Task: estimate the ML-r2SCAN+U and HSE06 result for Sr2NiMoO6 [I4/m].
Answer: εs 20.9